Estimated by a model fitted to DFT

Within ML-estimated r²SCAN+rVV10, I41/amd Mo2N(101) on Cmcm YGe(010) is found to have a W_sep of 3.27 J m-2. MAX-phase Ti₂AlN(0001) on a hexagonal Ru(101̄0) substrate was studied in ML-estimated r²SCAN+rVV10, where its W_sep equals 6.25 J m-2. cubic ScSe(100) on a cubic CdS(100) substrate was studied in ML-estimated r²SCAN+rVV10 (remark: this method failed a lab check: work of separation), where its W_sep equals 0.93 J m-2. I4/mmm In(101) on P-3c1 Mg4Nb2O9(0001) was studied in ML-estimated r²SCAN+rVV10 (remark: this method failed a lab check: work of separation), where its W_sep equals 0.61 J m-2. Within ML-estimated r²SCAN+rVV10, orthorhombic SrNbO₃(010) on a c-BN(100) substrate (remark: this method failed a lab check: work of separation) is found to have a W_sep of 2.39 J m-2. β-BeO₂H₂(011) on a rhombohedral RbNdS₂(101̄4) substrate was studied in ML-estimated r²SCAN+rVV10, where its W_sep equals 0.62 J m-2. Within ML-estimated r²SCAN+rVV10, Fm-3m Ag(100) on Cmcm TaB(010) is found to have a W_sep of 3.07 J m-2. Within ML-estimated r²SCAN+rVV10, hexagonal NiSb(0001) on an orthorhombic Ag₃AsS₄(010) substrate (remark: this method failed a lab check: work of separation) is found to have a W_sep of 2.2 J m-2. tetragonal MoO₂(100) on a CsCl-type NdCd(100) substrate was studied in ML-estimated r²SCAN+rVV10, where its W_sep equals 3.42 J m-2. Sn(100) on Ti-ended CaTiO3(010) (orthorhombic perovskite structure) was studied in ML-estimated r²SCAN+rVV10 (remark: this method failed a lab check: a work of adhesion's change between two substrates), where its W_sep equals 0.56 J m-2. Within ML-estimated r²SCAN+rVV10, hexagonal Dy(0001) on a SnSe(100) (Pnma) substrate (remark: this method failed a lab check: work of separation) is found to have a W_sep of 1.95 J m-2. cubic ZrRu(100) on a tetragonal MnAl(001) substrate was studied in ML-estimated r²SCAN+rVV10, where its W_sep equals 4.6 J m-2. tetragonal MnAl(001) on a cation-ordered rock-salt Li₃NbO₄(100) substrate was studied in ML-estimated r²SCAN+rVV10 (remark: this method failed a lab check: work of separation), where its W_sep equals 1.33 J m-2. Within ML-estimated r²SCAN+rVV10, orthorhombic HfSi₂(010) on a trigonal PtSe₂(0001) substrate is found to have a W_sep of 1.71 J m-2. Fm-3m CaF2(111) on P-6m2 GaSe(0001) was studied in ML-estimated r²SCAN+rVV10, where its W_sep equals 0.32 J m-2. Within ML-estimated r²SCAN+rVV10, fcc Rh(110) on a monoclinic PbTi₃O₇(100) substrate (remark: this method failed a lab check: work of separation) is found to have a W_sep of 1.37 J m-2. tetragonal SrMoO₄(101) on a rhombohedral Ga₂O₃(011̄2) substrate was studied in ML-estimated r²SCAN+rVV10, where its W_sep equals 0.99 J m-2. Within ML-estimated r²SCAN+rVV10, bcc Nb(110) on a tetragonal AgGaSe₂(103) substrate (remark: this method failed a lab check: work of separation) is found to have a W_sep of 2.69 J m-2. CsCl-type NdCd(110) on an ε-Cu₁₅Si₄(110) substrate was studied in ML-estimated r²SCAN+rVV10, where its W_sep equals 2.56 J m-2. Within ML-estimated r²SCAN+rVV10, R-3m RbNdSe2(10-14) on F-43m CuI(110) is found to have a W_sep of 0.4 J m-2. Within ML-estimated r²SCAN+rVV10, orthorhombic LaGaO₃(001) on a tetragonal CuGaSe₂(110) substrate is found to have a W_sep of 1.26 J m-2. Within ML-estimated r²SCAN+rVV10, Fd-3m Bi2Ru2O7(110) on F-43m TiNiSn(110) (remark: this method failed a lab check: work of separation) is found to have a W_sep of 3.17 J m-2. Within ML-estimated r²SCAN+rVV10, hexagonal Zr(0001) on a trigonal Sc₂C(011̄1) substrate is found to have a W_sep of 2.7 J m-2. orthorhombic NbB(010) on a rhombohedral NaYS₂(0001) substrate was studied in ML-estimated r²SCAN+rVV10 (remark: this method failed a lab check: work of separation), where its W_sep equals 0.82 J m-2.